Mg$_2$MoO$_4$(SeO$_3$) [P2$_1$, No. 4] by ML-r²SCAN => static permittivity 6.7
Sr4Sb2O9 [P-3c1] by ML-r²SCAN => static permittivity 11.9
manganese chromium selenide MnCr$_2$Se$_4$ [C2/m, No. 12] by ML-r²SCAN and PBEsol+U => static permittivity 18.4
Al$_2$Si$_2$O$_7$ [C2/c, No. 15] by ML-HSE => static permittivity 6.28
YMgAsO [P4/nmm, No. 129] by ML-r²SCAN => static permittivity 20.8
Cu$_6$Ge$_2$PdO$_{12}$ [I4$_1$/amd, No. 141] by ML-r²SCAN+U => static permittivity 10.1
Mg$_4$P$_6$As$_{12}$Te [I$\bar{4}$3m, No. 217] by ML-r²SCAN => static permittivity 10.7
yttrium carbide Y$_4$C$_3$ [I$\bar{4}$3d, No. 220] by ML-r²SCAN => static permittivity 79
ordered Cs$_5$Si$_{0.5}$Ge$_{1.5}$TeS$_6$ [P3$_1$21, No. 152] by ML-r²SCAN and r²SCAN+rVV10 => static permittivity 7.0
Ca$_8$Lu$_3$In$_4$BiS$_{20}$ [Imma, No. 74] by ML-r²SCAN => static permittivity 14.7
Ba$_6$Bi$_2$AsN [P2$_1$/c, No. 14] by ML-r²SCAN+rVV10 and HSE06 => static permittivity 24.8
BaBi2Co2O8 [R-3] by ML-r²SCAN+U, with HSE06's ε∞ => static permittivity 15.7
HfGe$_7$O$_{16}$ [Immm, No. 71] by ML-HSE => static permittivity 16.3
TmPO4 [P21/c] by ML-r²SCAN => static permittivity 11.1
ordered Mg$_{0.5}$Zn$_{0.5}$Sc$_2$Te$_4$ [I$\bar{4}$, No. 82] by ML-HSEsol => static permittivity 14.7
Lu2Cu2O2SeS [P4mm] by ML-r²SCAN => static permittivity 20.4